Surrogate-model predictions

With estimated r2SCAN, we obtain for diffusing K interstitials in the +1 charge state in InP (zinc-blende) a long-range migration barrier of 1.16 eV. Calculations on a nearest-neighbor pair of a Zr_Al substitution and oxygen on the nitrogen site in wurtzite AlN with ML-estimated HSE06 yield a binding energy evaluated at mid-gap of -0.6 eV.